Learned estimates of DFT results (not simulated directly).

With ML-RPBE, we obtain for the (131) surface of ZrCu2 (Fddd) a RPBE adsorption energy of O of -2.11 eV.

With an ML model of the study of adsorption in HSE06 (starting from r2SCAN+rVV10's structures), we obtain for tetragonal Cu<sub>4</sub>MnSi<sub>3</sub>(102) surface (P4/mmm) a hybrid-DFT (HSE06) adsorption energy for *O of -0.29 eV.

Calculations on orthorhombic O<sub>6</sub>Sb<sub>2</sub>Zn(010) surface (Imm2) with ML-RPBE yield a RPBE adsorption energy of N of 2.69 eV.

Calculations on monoclinic Al<sub>2</sub>Hf<sub>3</sub>N<sub>4</sub>(010) surface (C2/m) with ML-RPBE yield a RPBE adsorption energy of O of -2.02 eV.

With ML-RPBE, we obtain for cubic MgTc(110) surface (Pm-3m) a RPBE adsorption energy of H of -0.71 eV.

Calculations on tetragonal GePd<sub>4</sub>Te<sub>4</sub>(110) surface (I4/m) with ML-DFT-r2SCAN yield a ΔE_H* (r2SCAN) of 0.16 eV.

With an ML model of the study of adsorption in HSE06+D4 (starting from r2SCAN's structures), we obtain for the (0001) surface of KLi2Cu3As2 (R-3m) an OH adsorption energy (HSE06+D4) of -0.11 eV.

Calculations on cubic CoHf(110) surface (Pm-3m) with ML-DFT-r2SCAN yield a ΔE_F* (r2SCAN) of -2.52 eV.

Calculations on orthorhombic CuGaMn(100) surface (Pnma) with an ML model of the study of adsorption in HSE06 (starting from r2SCAN's structures) yield a hybrid-DFT (HSE06) adsorption energy for *O of -0.04 eV.

With an ML model of the study of adsorption in HSE06+D4 (starting from r2SCAN's structures), we obtain for cubic PtScZn<sub>3</sub>(211) surface (Pm-3m) a hydrogen adsorption energy E<sub>ads</sub> at the HSE06-D4 level of -0.69 eV.

Calculations on rhombohedral Ga<sub>3</sub>Pt<sub>3</sub>Rb<sub>3</sub>Ru<sub>3</sub>Si(10-11) surface (R32) with ML-RPBE yield a RPBE adsorption energy of H of -0.44 eV.

With ML-RPBE, we obtain for trigonal MgO<sub>2</sub>Sr(10-10) surface (P3<sub>1</sub>21) an energy of adsorption of COOH (GGA-RPBE) of -0.72 eV.

Calculations on tetragonal CrSb<sub>2</sub>Zr<sub>5</sub>(100) surface (I4/mcm) with an ML model of the study of adsorption in HSE06+D4 (starting from r2SCAN's structures) yield an OH adsorption energy (HSE06+D4) of -2.45 eV.

Calculations on the (31-3) surface of Tl2InTaS5 (C2/m) with ML-DFT-r2SCAN yield a ΔE_H* (r2SCAN) of 0.33 eV.

Calculations on monoclinic PtRh<sub>2</sub>Sc(110) surface (Cm) with an ML model of the study of adsorption in HSE06 (starting from r2SCAN's structures) yield a hybrid-DFT (HSE06) adsorption energy for *H of -0.90 eV.

With an ML model of the study of adsorption in HSE06 (starting from r2SCAN's structures), we obtain for orthorhombic Ca<sub>2</sub>LaRu(001) surface (Cmcm) a hybrid-DFT (HSE06) adsorption energy for *H of -0.89 eV.

With ML-RPBE, we obtain for trigonal Se<sub>2</sub>Ti(0001) surface (P-31m) an energy of adsorption of OH (GGA-RPBE) of 1.31 eV.

With an ML model of the study of adsorption in HSE06+D4 (starting from r2SCAN's structures), we obtain for orthorhombic CuMnRhSe<sub>4</sub>(101) surface (Imma) a fluorine adsorption energy E<sub>ads</sub> at the HSE06-D4 level of -0.20 eV.

Calculations on tetragonal HgNi<sub>7</sub>P<sub>2</sub>(116) surface (I4/mmm) with an ML model of the study of adsorption in HSE06 (starting from r2SCAN's structures) yield a hybrid-DFT (HSE06) adsorption energy for *H of -0.83 eV.

Calculations on hexagonal CGaNb<sub>2</sub>(10-10) surface (P6<sub>3</sub>/mmc) with ML-RPBE yield a RPBE adsorption energy of Cl of -1.67 eV.

Calculations on orthorhombic PtRu<sub>5</sub>Y<sub>6</sub>(103) surface (Immm) with ML-DFT-r2SCAN yield a ΔE_N* (r2SCAN) of -1.83 eV.

Calculations on tetragonal Au<sub>7</sub>La<sub>2</sub>(114) surface (I4/mcm) with ML-RPBE yield a RPBE adsorption energy of H of 0.01 eV.

With ML-RPBE, we obtain for tetragonal BaLa<sub>2</sub>O<sub>2</sub>(001) surface (I4/mmm) a RPBE adsorption energy of H of -0.60 eV.

With ML-RPBE, we obtain for orthorhombic Er<sub>3</sub>Te<sub>2</sub>Tl(107) surface (Immm) an energy of adsorption of CO (GGA-RPBE) of -0.91 eV.